Output of a DFT surrogate (not first-principles results).

compound & space group & functional & remark & result \\
\hline
Ge₂ON₂ & C2/m, no. 12 & ML-r²SCAN0 & - & high-frequency dielectric constant 4.53 \\
bilayer VRuTe4 & - & ML-r²SCAN+rVV10 & this method failed a lab check & work of separation 0.383 J m⁻² \\